# Learned estimates of DFT results (not first-principles results)

Calculations on Mo2S5 (C2/m, no. 12) with ML-hybrid DFT (HSE06) yield an estimated E_g^dir of 1.27 eV.

Calculations on Ba11Si10As18 (P1, no. 1) with ML-DFT (r2SCAN) yield a r²SCAN bandgap excluding SOC of 0.97 eV.